Properties predicted by machine learning for real and hypothetical materials.

Within ML-r2SCAN+U shifted to the HSE06 gap, Ag2TlNiF6 in R-3 is found to have a refractive index at long wavelengths of 1.86.
Within ML-r2SCAN shifted to the HSE06 gap+SOC, cubic Ac1 As1 P3 Pa1 Sr2 in I23, #197 is found to have a refractive index at long wavelengths of 3.40.
triclinic Cl8 Ge1 Ir1 Na2 in P-1, #2 was studied in ML-r2SCAN+rVV10 shifted to the HSE06 gap, where its refractive index at long wavelengths equals 1.98.
orthorhombic Al2 Fr1 O6 Ta1 in Pmn2_1, #31 was studied in ML-r2SCAN shifted to the HSE06 gap, where its refractive index at long wavelengths equals 1.75.
Tl2HfGeCl6 in Cm was studied in ML-r2SCAN+rVV10 shifted to the HSE06 gap, where its refractive index at long wavelengths equals 2.11.
Within ML-r2SCAN shifted to the HSE06 gap, monoclinic Nb3 Nd1 O9 in P2_1/m, #11 is found to have a refractive index at long wavelengths of 2.24.
Within ML-r2SCAN+U shifted to the HSE06 gap, tetragonal Ac1 Cr1 O4 in I4_1/amd, #141 is found to have a refractive index at long wavelengths of 1.99.
tetragonal Br4 Li1 U1 in I4_1/a, #88 was studied in ML-r2SCAN+U shifted to the HSE06 gap, where its refractive index at long wavelengths equals 1.89.
rhombohedral Bi1 Fr1 Se2 in R-3m, #166 was studied in ML-r2SCAN shifted to the HSE06 gap+SOC, where its refractive index at long wavelengths equals 3.19.
monoclinic O3 Pb2 Sr4 Te3 in P2_1, #4 was studied in ML-r2SCAN shifted to the HSE06 gap+SOC, where its refractive index at long wavelengths equals 2.69.
Cs2Tl2PdBr8 in C2/m was studied in ML-r2SCAN+rVV10 shifted to the HSE06 gap, where its refractive index at long wavelengths equals 2.10.
Within ML-r2SCAN shifted to the HSE06 gap, Ba3LaRhSe6 in Pc is found to have a refractive index at long wavelengths of 2.62.